| formula | symmetry | functional | minimum plasma frequency [eV] |
|---|---|---|---|
| orthorhombic Pd2Ti | Fddd | ML-DFT (r2SCAN) | 2.61 |
| trigonal Co2Pd | P-3m1 | ML-DFT (r2SCAN) | 5.72 |
| Sc2Al20InPd11 | P-6m2 | ML-DFT (r2SCAN) | 3.07 |
| tetragonal BaFPRh | P4/nmm | ML-DFT (r2SCAN) | 0.34 |
| orthorhombic AgAl6AuC4Sc6 | Amm2 | ML-DFT (r2SCAN) | 1.55 |
| tetragonal CaNiPd2 | P4/mmm | ML-DFT (r2SCAN) | 3.68 |
| monoclinic Co3Ir4Rh2 | C2/m | ML-DFT (r2SCAN) | 3.45 |
| tetragonal Au2Ru | P4/mmm | ML-DFT (r2SCAN) | 4.28 |
| trigonal Y2Zn7 | P-3m1 | ML-DFT (r2SCAN) | 3.98 |
| monoclinic Al6MgN2 | C2/m | ML-DFT (r2SCAN) | 4.47 |
| Zr2TaFe5B2 | P4/mbm | ML-DFT (r2SCAN) | 1.46 |
| hexagonal S3Si3Y10 | P-62m | ML-DFT (r2SCAN) | 1.80 |
| Y3Cu2Al | P4/mmm | ML-DFT (r2SCAN) | 3.36 |
| tetragonal AuHfRh4 | P4/mmm | ML-DFT (r2SCAN) | 3.64 |
| hexagonal Ag2IrNi6Sr8 | P-6m2 | ML-DFT (r2SCAN) | 1.62 |
| tetragonal Ca2FeN2SbZn | P4/mmm | ML-DFT (r2SCAN) | 0.58 |